These calculated values have been blurred a little, so none is exact

Crystal, Symmetry, Case, Functional, Remark, Result
rhombohedral LaAlO3, R-3c, vacancy of La next to a vacancy of O, approximate DFT-HSE06, -, E(0/−1) - E_VBM 0.08 eV
monoclinic zirconia, P2_1/c, "Ga–vacancy pair moving on the Zr sublattice, q=-5", approximate DFT-HSE06, "The guest and the vacancy have formal charges of one sign, so they may repel, and be kept together only by the definition", migration energy along [0 1 0] 2.4 eV
alpha-quartz silica, P3_221, Si-site B paired with F in an interstitial position (B_Si–F_i), approximate DFT-HSE06, B_Si–F_i(0) can rearrange into a lower defect; B_Si–F_i can rearrange into a lower defect, E_CBM - E(0/−1) 3.78 eV
wurtzite gallium nitride, P6_3mc, N-site C paired with Ga-site Mn (C_N–Mn_Ga), approximate DFT-HSE06, -, "binding energy E_b ((C_N–Mn_Ga)^• formed from C_N^× + Mn_Ga^•, energy cost of separating the pair) 1.92 eV"
rutile tin dioxide, P4_2/mnm, "La–vacancy pair moving on the Sn sublattice, q=-5", approximate DFT-r2SCAN, "The guest and the vacancy have formal charges of one sign, so they may repel, and be kept together only by the definition", migration energy along [0 0 1] 3.64 eV
diamond cubic silicon, -, substitutional Al paired with substitutional Zn (Al_Si–Zn_Si), approximate DFT-HSE06, -, "binding energy E_b (Fermi level at the conduction band minimum, energy cost of separating the pair) -0.48 eV"
alpha-alumina, R-3c, O-site C paired with an O vacancy (C_O–V_O), approximate DFT-HSE06, -, "binding energy E_b (neutral defects, energy cost of separating the pair) 1.93 eV"
InGaZnO4, P2/m, "N on O's site next to a vacancy of Ga, an ordered alloy", approximate DFT-HSE06, the host may rearrange around N_O–v_Ga(+1); the host may rearrange around v_Ga(0); v_Ga can rearrange into a lower defect, "binding energy E_b ((N_O–V_Ga)^• formed from N_O^• + V_Ga^×, energy cost of separating the pair) 5.6 eV"
h-boron nitride, -, B-site Be paired with a N vacancy (Be_B–V_N), approximate DFT-HSE06, -, E(−1/−2) - E_VBM 5.38 eV
4H-SiC, P63mc, Si on C's site next to a vacancy of C, approximate DFT-HSE06, Si_C–v_C can rearrange into a lower defect, "binding energy E_b ((Si_C–V_C)^× formed from Si_C^× + V_C^×, energy cost of separating the pair) 1.48 eV"
β-gallium oxide, -, Ga-site Li paired with Ga-site Ti (Li_Ga–Ti_Ga), approximate DFT-HSE06, -, "binding energy E_b (neutral defects, energy cost of separating the pair) 2.72 eV"
monoclinic hafnium oxide, -, O-site S paired with Cu in an interstitial position (S_O–Cu_i), approximate DFT-HSE06, a level of S_O–Cu_i may be missing, "binding energy E_b (Fermi level at the conduction band minimum, energy cost of separating the pair) 1.01 eV"
hafnon (hafnium silicate), -, O-site N paired with a Si antisite on the Hf site (N_O–Si_Hf), approximate DFT-HSE06, -, "binding energy E_b ((N_O–Si_Hf)^••• formed from N_O^••• + Si_Hf^×, energy cost of separating the pair) 4.15 eV"
2H-tungsten diselenide, -, W-site Re paired with H in an interstitial position (Re_W–H_i), approximate DFT-HSE06, the donor level of Re_W is probably too deep, "binding energy E_b (neutral defects, energy cost of separating the pair) 1.07 eV"
α-germanium, -, substitutional N (N_Ge), approximate DFT-HSE06, -, E(0/−1) - E_VBM 0.21 eV
zinc-blende boron arsenide, -, B vacancy (V_B), approximate DFT-HSE06, -, E(0/−1) - E_VBM 0.79 eV
wurtzite aluminum nitride, P6_3mc, N-site C paired with Al-site Zn (C_N–Zn_Al), approximate DFT-HSE06, -, "binding energy E_b (neutral defects, energy cost of separating the pair) 0.89 eV"
cubic Y2O3, Ia-3, F on O's site next to a vacancy of O, approximate DFT-HSE06, -, "binding energy E_b (Fermi level in the middle of the gap, energy cost of separating the pair) -0.69 eV"
molybdenite (molybdenum disulfide), P6_3/mmc, S-site C paired with a Mo vacancy (C_S–V_Mo), approximate DFT-HSE06, C_S–v_Mo can rearrange into a lower defect, "binding energy E_b ((C_S–V_Mo)^× formed from C_S^× + V_Mo^×, energy cost of separating the pair) 2.76 eV"
zinc-blende gallium arsenide, F-43m, "Be_i migration, q=+2", approximate DFT-HSE06, -, E_m (3D) 0.45 eV
ordered Hf0.5Zr0.5O2, Pc, "Hf-site Al paired with an O vacancy (Al_Hf–V_O), compositionally ordered alloy", approximate DFT-HSE06, -, "binding energy E_b ((Al_Hf–V_O)′′′ formed from Al_Hf′ + V_O′′, energy cost of separating the pair) -0.24 eV"
zinc-blende ZnSe, F-43m, Se vacancy, approximate DFT-HSE06, -, E(+2/0) - E_VBM 1.2 eV
MgO, Fm-3m, O vacancy, approximate DFT-HSE06, -, E(+2/+1) - E_VBM 2.31 eV
rutile germanium dioxide, P4_2/mnm, "Hf_i migration, q=+4", approximate DFT-HSE06, "In r2SCAN a form with the displaced host atom further from the guest, or the host further rearranged, lies up to 0.7 eV below the lowest compact form", migration energy along [0 0 1] 2.01 eV